amorphous Ti$_{15.1}$Y$_{8.9}$Si$_{6.6}$Ba$_{6.3}$O$_{63.1}$ by ML-r²SCAN+rVV10 (remark: a learned potential made the glass) → density ρ 4.29 g/cm³
TiNiIn2 in P4/mmm, (100) surface by an ML model of the study of adsorption in HSE06 (starting from r²SCAN's structures) → ΔE$_{ads}$(CO) at the HSE06 level -1.98 eV
hexagonal Zr$_2$GeSn in P6$_3$/mmc by ML-r²SCAN+rVV10, quasi-harmonic to first order → mean linear thermal expansion coefficient at 300 K from r2SCAN 8.5 ppm/K
monoclinic Hf$_3$Mg$_2$Mo$_2$O$_{11}$ in C2/m by ML-DFT-r2SCAN → electron effective mass m* 2.29 m₀
SrCaY4O8 in Cmc21, Y on Ca's site by ML-DFT-HSE06 (remark: further charges may be stable) → acceptor ionization energy (−1/0) 5.12 eV
Pt(111) on KTaO3(110) (cubic perovskite structure) by ML-r²SCAN+rVV10 with HSE06 band edges → Schottky barrier Φ$_n$ 0.33 eV
orthorhombic Sc$_{17}$CoSi$_9$ in Imm2, neutral $\mathrm{V_{Sc}}$, under scandium-rich conditions by ML-DFT-r2SCAN → formation energy 1.07 eV
amorphous SiO2/HfO2 with an oxide layer of 75% Ca and 25% Eu by ML-DFT-r2SCAN (remark: a learned potential made the glass; this method failed a lab check; the HfO2 is largely crystalline) → threshold voltage shift -0.768 V
LaScCu2 in R-3m by ML-DFT-r2SCAN → room-temperature resistivity 51 micro-ohm cm
Sr3Zr2Te2P4Ir3 in R3m by ML-DFT-r2SCAN → estimated bandgap 0.00 eV
tetragonal Ca$_5$Ag$_5$S$_3$O$_2$F$_5$ in P4/nmm, $\mathrm{Nd_{Ca}}$, growth conditions giving the lowest defect formation energy by ML-r²SCAN+rVV10 with HSE06 band edges (remark: further charges may be stable) → E$_{form}$ (E$_F$ at midgap) 0.50 eV
Pt$_2$Si(101) [I4/mmm] on CdBr$_2$(0001) [P6$_3$mc] [4H polytype] by ML-r²SCAN+rVV10 (remark: this method failed a lab check) → work of separation (WoS) 0.36 J/m²
Ga$_2$Te$_5$(100) [I4/m]/WSe$_2$(0001) [P6$_3$/mmc] heterojunction by ML-r²SCAN+rVV10 with HSE06 band edges → valence band discontinuity ΔE$_v$ (positive if higher in Ga$_2$Te$_5$) -0.80 eV
monoclinic FrNa(NO$_3$)$_2$ in C2/m by ML-DFT-HSE06 → estimated bandgap 5.36 eV
cubic Cr$_3$Ga$_4$Fe$_4$NiSbPt$_3$ in F$\bar{4}$3m, (110) facet by ML-DFT-r2SCAN → electron work function 4.54 eV
C2/m As2Te3(100) on R-3c TeO3(01-12), fit 4 by ML-r²SCAN+rVV10 (remark: this method failed a lab check) → work of separation (WoS) 1.28 J/m²
tetragonal Lu$_3$Ta$_2$N$_5$S$_2$ in I4/mmm by ML-DFT-r2SCAN → estimated bandgap 0.46 eV
monoclinic AgCrHfS$_4$ in Pc by ML-r²SCAN and PBEsol+U → ε(0) 22.1
Pd$_7$Se$_2$(10$\bar{1}$) [P2$_1$/c] on BiScO$_3$(010) [Cc] by ML-r²SCAN+rVV10 (remark: this method failed a lab check) → work of separation (WoS) 1.11 J/m²
PdTi/a-SiO$_2$ interface by ML-DFT-r2SCAN (remark: a learned potential made the glass; this method failed a lab check) → effective work function (EWF) 4.10 eV
cubic SnPo in F$\bar{4}$3m by ML-DFT-r2SCAN → ion-clamped dielectric constant (r²SCAN) 21.4
Ba3Sn3Bi4 in R-3m, (0001) surface by ML-DFT-r2SCAN → electron work function 3.44 eV
monoclinic La$_2$Ni$_7$Al$_3$ in P2/m by ML-DFT-r2SCAN → elastic shear modulus 57 GPa
amorphous gallium-germanium-arsenic-selenium (10 at.% Ga, 12 at.% Ge, 24 at.% As and 54 at.% Se) by an ML model of a learned potential → density ρ 4.40 g/cm³